# Estimates from a network trained on simulations for real and hypothetical materials

Crystal, Symmetry, Functional, Static permittivity
hexagonal NiV2O4, P-62c, ML-r2SCAN+U and HSE06, 13.6